Machine-learning estimates, not calculations

polar orthorhombic HfO2 (Pca21), F_O-I_O complex
functional: estimated HSE06
neutral-state association energy: 1.32 eV